| formula | symmetry | case | functional | surface formation energy [J m⁻²] |
|---|---|---|---|---|
| Sr16MgSc7Al2In14 | No. 115 | (116) slab | ML-r²SCAN | 0.7 |